Estimates, from a fitted model

compound | ML-estimated heat conductivity [W m⁻¹ K⁻¹]
Au3AlP2: 12.2
GdSm2ClO4: 2.46
BeAl1.9917Mo0.0007Cr0.006Fe0.0016O4: 28.4
Cs5Sr3AlSiAs6: 0.60
Tl9BiSe6: 0.368
BiHOTe: 1.20
LaAl3O6: 4.48
HfNbNi: 11.1